Estimates from a network trained on simulations for real and hypothetical materials (not calculations):

Q: What does ML-r2SCAN meta-GGA give for La8Ag2Zn (C2/m, monoclinic)?
A: The predicted band gap is 0.00 eV.

Task: estimate the ML-r2SCAN meta-GGA result for a-Y20.9Ti13.1Al3.4O62.6 (remark: a learned potential made the glass).
Answer: static dielectric constant 20.4